## K$_{2}$LiNi$_{5}$P$_{9}$ in Cmcm, #63
ML-r2SCAN meta-GGA results
imaginary part of the interband dielectric function at 1.25 eV: 11

## Cr$_{2}$YIr in P4/mmm, #123
ML-r2SCAN meta-GGA results
imaginary part of the dielectric function at 633 nm: 21